Surrogate-model predictions

Calculations on Im-3m Nb(110) on I4/mmm MoSi2(001) with surrogate r2SCAN+rVV10 yield a W_sep of 4.49 J m⁻².
With surrogate r2SCAN+rVV10, we obtain for KSmS₂ (101̄1) with a La₂O₂S (011̄1) overlayer a W_sep of 0.78 J m⁻².
Calculations on P63/mmc SrIn2P2(0001) on Pnma Sr3SiO(100) with surrogate r2SCAN+rVV10 yield a W_sep of 1.37 J m⁻².
With surrogate r2SCAN+rVV10, we obtain for Fm-3m KF(100) on Fm-3m Rb2PbCl6(111) a W_sep of 0.26 J m⁻².
Calculations on DyCl₃ (010) with a Mo₂N (100) overlayer with surrogate r2SCAN+rVV10 (remark: this method failed a lab check: work of separation) yield a W_sep of 0.84 J m⁻².
Calculations on P63/mmc NiAs(10-11) on Fm-3m Au(110) with surrogate r2SCAN+rVV10 yield a W_sep of 2.19 J m⁻².
With surrogate r2SCAN+rVV10, we obtain for NbRuSb (100) with a Pd (100) overlayer (remark: this method failed a lab check: work of separation) a W_sep of 3.65 J m⁻².
With surrogate r2SCAN+rVV10, we obtain for the Al-terminated Ti₂AlC (0001)–K (110) interface (remark: this method has passed no lab check, and failed one on pairs that react) a W_sep of 0.73 J m⁻².